Neural-network predictions for materials that may not exist (not calculations)

[ML-r2SCAN with HSE06's shift] a-Sc2O3-HfO2-Ta2O5 (32.8 mol% Sc2O3 and 13.1 mol% Ta2O5, balance HfO2) (remark: a learned potential made the glass; this method failed a lab check): estimated Tauc gap = 5.06 eV
[ML-r2SCAN with HSE06's shift] a-Ge46Sb34S20 (remark: a learned potential made the glass; this method failed a lab check): estimated Tauc gap = 0.27 eV
[ML-r2SCAN with HSE06's shift] amorphous Co58Ca18La17Al7 oxide (remark: a learned potential made the glass; this method failed a lab check): estimated Tauc gap = 3.97 eV
[ML-r2SCAN with HSE06's shift] a-Nb2O5-HfO2-SiO2-TiO2 (31.7 mol% HfO2, 16.6 mol% SiO2 and 13.8 mol% TiO2, balance Nb2O5) (remark: a learned potential made the glass; this method failed a lab check): estimated Tauc gap = 4.28 eV
[ML-r2SCAN with HSE06's shift] a-Ta2O5-HfO2-ZrO2-TiO2 (27.5 mol% HfO2, 13.7 mol% ZrO2 and 6.1 mol% TiO2, balance Ta2O5) (remark: a learned potential made the glass; this method failed a lab check): estimated Tauc gap = 4.65 eV
[ML-r2SCAN with HSE06's shift] amorphous Al80Co20 oxynitride with 19% N (remark: a learned potential made the glass; this method failed a lab check): estimated Tauc gap = 4.08 eV
[ML-r2SCAN with HSE06's shift] amorphous La63Cu37 oxide (remark: a learned potential made the glass; this method failed a lab check): estimated Tauc gap = 3.94 eV
[ML-r2SCAN with HSE06's shift] amorphous B92Y8 oxynitride with 48% N (remark: a learned potential made the glass; this method failed a lab check): estimated Tauc gap = 4.88 eV
[ML-r2SCAN with HSE06's shift] amorphous Si55Ta22Mg12Al11 oxynitride with 23% N (remark: a learned potential made the glass; this method failed a lab check): estimated Tauc gap = 4.21 eV
[ML-r2SCAN with HSE06's shift] a-Ge35Se34Sb31 (remark: a learned potential made the glass; this method failed a lab check): estimated Tauc gap = 0.48 eV
[ML-r2SCAN with HSE06's shift] a-Ge53Se29Te10Ga8 (remark: a learned potential made the glass; this method failed a lab check): estimated Tauc gap = 0.56 eV
[ML-r2SCAN with HSE06's shift] amorphous Si35Hf30Nb18Zr17 oxide (remark: a learned potential made the glass; this method failed a lab check): estimated Tauc gap = 4.62 eV
[ML-r2SCAN with HSE06's shift] a-Te46Ge31Sb23 (remark: a learned potential made the glass; this method failed a lab check): estimated Tauc gap = 0.39 eV
[ML-r2SCAN with HSE06's shift] amorphous Si84Hf16 oxide (remark: a learned potential made the glass; this method failed a lab check): estimated Tauc gap = 6.51 eV
[ML-r2SCAN with HSE06's shift] amorphous Si22Te69Se9 (remark: a learned potential made the glass; this method failed a lab check): estimated Tauc gap = 0.90 eV
[ML-r2SCAN with HSE06's shift] amorphous As37Sb9Ga7Te47 (remark: a learned potential made the glass; this method failed a lab check): estimated Tauc gap = 0.69 eV
[ML-r2SCAN with HSE06's shift] amorphous SiO2-doped MgO (5 mol% SiO2) (remark: a learned potential made the glass; this method failed a lab check): estimated Tauc gap = 4.26 eV
[ML-r2SCAN with HSE06's shift] amorphous Si52Al26Mo22 oxide (remark: a learned potential made the glass; this method failed a lab check): estimated Tauc gap = 4.37 eV
[ML-r2SCAN with HSE06's shift] a-Al2O3-HfO2-Nb2O5 (34.7 mol% HfO2 and 10.7 mol% Nb2O5, balance Al2O3) (remark: a learned potential made the glass; this method failed a lab check): estimated Tauc gap = 4.48 eV
[ML-r2SCAN with HSE06's shift] a-Bi2O3-Al2O3 (36 mol% Al2O3, balance Bi2O3) (remark: a learned potential made the glass; this method failed a lab check): estimated Tauc gap = 3.36 eV
[ML-r2SCAN with HSE06's shift] a-HfO2-SiO2-TiO2-ZrO2 (30 mol% SiO2, 9 mol% TiO2 and 9 mol% ZrO2, balance HfO2) (remark: a learned potential made the glass; this method failed a lab check): estimated Tauc gap = 4.52 eV
[ML-r2SCAN with HSE06's shift] a-S60Ag27Ge13 (remark: a learned potential made the glass; this method failed a lab check): estimated Tauc gap = 1.59 eV
[ML-r2SCAN with HSE06's shift] a-Al0.72Ga0.22Hf0.06O1.06N0.32 (remark: a learned potential made the glass; this method failed a lab check): estimated Tauc gap = 4.24 eV
[ML-r2SCAN with HSE06's shift] amorphous P2O5-doped SiO2 (19 mol% P2O5) (remark: a learned potential made the glass; this method failed a lab check): estimated Tauc gap = 7.74 eV
[ML-r2SCAN with HSE06's shift] a-Li2O-SiO2 (49.6 mol% SiO2, balance Li2O) (remark: a learned potential made the glass; this method failed a lab check): estimated Tauc gap = 6.04 eV
[ML-r2SCAN with HSE06's shift] a-SiO2-Al2O3-GeO2-CaO (16 mol% GeO2, 14.3 mol% Al2O3 and 10.3 mol% CaO, balance SiO2) (remark: a learned potential made the glass; this method failed a lab check): estimated Tauc gap = 5.79 eV
[ML-r2SCAN with HSE06's shift] amorphous Lu37La33Ta30 oxide (remark: a learned potential made the glass; this method failed a lab check): estimated Tauc gap = 5.10 eV
[ML-r2SCAN with HSE06's shift] amorphous As34Zn8Sb12Se46 (remark: a learned potential made the glass; this method failed a lab check): estimated Tauc gap = 1.29 eV
[ML-r2SCAN with HSE06's shift] amorphous Si85Ni8Ca7 oxide (remark: a learned potential made the glass; this method failed a lab check): estimated Tauc gap = 5.84 eV
[ML-r2SCAN with HSE06's shift] a-Hf0.8Zr0.13Si0.07O1.45N0.36 (remark: a learned potential made the glass; this method failed a lab check): estimated Tauc gap = 3.94 eV
[ML-r2SCAN with HSE06's shift] a-S49Se46As5 (remark: a learned potential made the glass; this method failed a lab check): estimated Tauc gap = 1.83 eV
[ML-r2SCAN with HSE06's shift] amorphous Ge42Nb32Se26 (remark: a learned potential made the glass; this method failed a lab check): estimated Tauc gap = 1.76 eV